Zr3RhAgIn3 (P-6)
functional: ML-r2SCAN
E_f: -0.5 eV atom⁻¹

amorphous SiO2/HfO2 with a mixed-oxide dipole layer (75% Ti, 25% Ra)
functional: ML-r2SCAN
remark: a learned potential made the glass; this method failed a lab check; the HfO2 is largely crystalline
Vth change: -0.48 V

K0.5Na0.5NbO3/PbTiO3 on Ba0.5Sr0.5ZrO3(001)
functional: an ML model of a dielectric-dependent hybrid + SOC
remark: this method failed a lab check
valence band lineup (K0.5Na0.5NbO3 measured from PbTiO3): -0.6 eV

MgIn2Se2S2 (R-3m), selenium-on-sulfur antisite defect (SeS)
functional: ML-r2SCAN+rVV10 with HSE06 band edges
remark: further charges may be stable
(0/+) CTL above the VBM: 0.3 eV

Ba2MnSi2O7 (P42/mnm), (211) surface, from the bulk band edges
functional: ML-HSE06
VBM depth below vacuum: 5.5 eV

Na5Gd4Ge4O16F (I-4)
functional: ML-r2SCAN, quasi-harmonic to first order
mean linear thermal expansion coefficient at 300 K from r2SCAN: 13 ×10⁻⁶ K⁻¹

Bi2OTe2 (C2/m)
functional: ML-r2SCAN+rVV10
directionally averaged lattice thermal conductivity κl at 300 K for a monoisotopic composition (Peierls–Boltzmann equation, r2SCAN): 1.8 W/(m·K)

fcc Ac (111) on top of orthorhombic BaGeO3 (001)
functional: ML-r2SCAN+rVV10
remark: this method failed a lab check
work of separation W_sep: 0.9 J m⁻²

AlPSe4 (P-42c), 300 K
functional: ML-r2SCAN+rVV10
isotope-pure lattice thermal conductivity (LTC): 2.1 W/(m·K)

amorphous Al0.69Si0.26Y0.05Ox
functional: ML-HSE06
remark: a learned potential made the glass
estimated band gap (tail states included): 5.5 eV

Na2LuWO4(NbO4) (Ibca)
functional: ML-r2SCAN
estimated band gap: 4.5 eV

cubic RbF (100) on top of fcc Cu (110), lattice match 2
functional: ML-r2SCAN+rVV10
remark: this method failed a lab check
work of separation W_sep: 0.6 J m⁻²